Machine-learning estimates for real and hypothetical materials (not calculations).

Task: estimate the ML-r2SCAN+rVV10 result for Se0.49Ga0.33As0.14In0.04 glass (remark: a learned potential made the glass).
Answer: formation energy -0.47 eV per atom

Task: estimate the ML-r2SCAN+rVV10 result for Sc0.65Ta0.27Al0.08Ox glass (remark: a learned potential made the glass).
Answer: formation energy -3.53 eV per atom

Q: What does ML-r2SCAN+rVV10 give for Sc0.65Cr0.35 glass (2.507 g/cc) (remark: a learned potential made the glass)?
A: The formation energy is 0.26 eV per atom.

Task: estimate the ML-r2SCAN+rVV10 result for SnSiOx glass (Sn:Si = 58:42) (remark: a learned potential made the glass).
Answer: formation energy -2.19 eV per atom

Q: What does ML-r2SCAN+rVV10 give for amorphous Si56Mg23Al21 oxide (remark: a learned potential made the glass)?
A: The formation energy is -3.02 eV per atom.

Q: What does ML-r2SCAN+rVV10 give for amorphous Ni49Hf35Y16 oxide (remark: a learned potential made the glass)?
A: The formation energy is -2.98 eV per atom.

Task: estimate the ML-r2SCAN+rVV10 result for As0.47S0.35W0.18 glass (remark: a learned potential made the glass).
Answer: formation energy -0.20 eV per atom

Q: What does ML-r2SCAN+rVV10 give for Zn0.64Sn0.23Ga0.13Ox glass (remark: a learned potential made the glass)?
A: The formation energy is -1.68 eV per atom.

Task: estimate the ML-r2SCAN+rVV10 result for silicon aluminum hafnium oxynitride glass (Si0.52Al0.33Hf0.15O0.734N0.734) (remark: a learned potential made the glass).
Answer: formation energy -2.14 eV per atom

Q: What does ML-r2SCAN+rVV10 give for Hf0.53Mg0.37Si0.1Ox glass (remark: a learned potential made the glass)?
A: The formation energy is -3.43 eV per atom.

Task: estimate the ML-r2SCAN+rVV10 result for zirconium silicon boron oxynitride glass (Zr0.51Si0.32B0.17O0.766N0.766) (remark: a learned potential made the glass).
Answer: formation energy -2.24 eV per atom

Q: What does ML-r2SCAN+rVV10 give for Al0.32Si0.29Zr0.2Ti0.19Ox glass (remark: a learned potential made the glass)?
A: The formation energy is -3.23 eV per atom.

Task: estimate the ML-r2SCAN+rVV10 result for indium zinc gallium oxide glass (Zn/(In+Zn+Ga) = 0.31, Ga/(In+Zn+Ga) = 0.2) (remark: a learned potential made the glass).
Answer: formation energy -1.76 eV per atom

Q: What does ML-r2SCAN+rVV10 give for Hf0.56Al0.33La0.11Ox glass (remark: a learned potential made the glass)?
A: The formation energy is -3.60 eV per atom.

Task: estimate the ML-r2SCAN+rVV10 result for Si0.46Al0.46P0.08Ox glass (remark: a learned potential made the glass).
Answer: formation energy -2.99 eV per atom

Task: estimate the ML-r2SCAN+rVV10 result for Ge0.43Ga0.37Sn0.2Ox glass (remark: a learned potential made the glass).
Answer: formation energy -1.79 eV per atom

Task: estimate the ML-r2SCAN+rVV10 result for amorphous La51Si25Mo24 oxide (remark: a learned potential made the glass).
Answer: formation energy -3.23 eV per atom

Q: What does ML-r2SCAN+rVV10 give for amorphous La44Al36Sc20 oxide (remark: a learned potential made the glass)?
A: The formation energy is -3.59 eV per atom.

Task: estimate the ML-r2SCAN+rVV10 result for lanthanum zirconium oxynitride glass (La0.58Zr0.42O1.202N0.339) (remark: a learned potential made the glass).
Answer: formation energy -3.22 eV per atom

Task: estimate the ML-r2SCAN+rVV10 result for In0.54Sn0.26Ge0.11W0.09Ox glass (remark: a learned potential made the glass).
Answer: formation energy -1.83 eV per atom

Q: What does ML-r2SCAN+rVV10 give for silicon-carbon-nitrogen glass (46 at.% Si, 15 at.% C and 39 at.% N, 2.087 g/cc) (remark: a learned potential made the glass)?
A: The formation energy is -0.49 eV per atom.

Q: What does ML-r2SCAN+rVV10 give for Te0.46Se0.27As0.18Hf0.09 glass (remark: a learned potential made the glass)?
A: The formation energy is -0.13 eV per atom.

Task: estimate the ML-r2SCAN+rVV10 result for Si0.5Ge0.24La0.15Al0.11Ox glass (remark: a learned potential made the glass).
Answer: formation energy -2.81 eV per atom

Q: What does ML-r2SCAN+rVV10 give for B0.49Al0.35Sr0.16Ox glass (remark: a learned potential made the glass)?
A: The formation energy is -2.94 eV per atom.

Q: What does ML-r2SCAN+rVV10 give for Sn0.71Ge0.22W0.07Ox glass (remark: a learned potential made the glass)?
A: The formation energy is -1.74 eV per atom.

Task: estimate the ML-r2SCAN meta-GGA result for Fe0.56B0.25Hf0.19 glass (remark: a learned potential made the glass).
Answer: formation energy -0.10 eV per atom

Q: What does ML-r2SCAN+rVV10 give for Te0.56Sb0.22S0.22 glass (remark: a learned potential made the glass)?
A: The formation energy is -0.01 eV per atom.

Task: estimate the ML-r2SCAN+rVV10 result for In0.66Ge0.34Ox glass (remark: a learned potential made the glass).
Answer: formation energy -1.78 eV per atom

Task: estimate the ML-r2SCAN+rVV10 result for Ge0.71Ti0.1Pb0.1La0.09Ox glass (remark: a learned potential made the glass).
Answer: formation energy -2.04 eV per atom

Task: estimate the ML-r2SCAN+rVV10 result for Zn0.6Si0.24Al0.16Ox glass (remark: a learned potential made the glass).
Answer: formation energy -2.28 eV per atom

Task: estimate the ML-r2SCAN meta-GGA result for Ni0.4Al0.32P0.17B0.11 glass (remark: a learned potential made the glass).
Answer: formation energy -0.39 eV per atom

Task: estimate the ML-r2SCAN+rVV10 result for Hg0.4Si0.36H0.15N0.09 glass (2.221 g/cc) (remark: a learned potential made the glass).
Answer: formation energy -0.03 eV per atom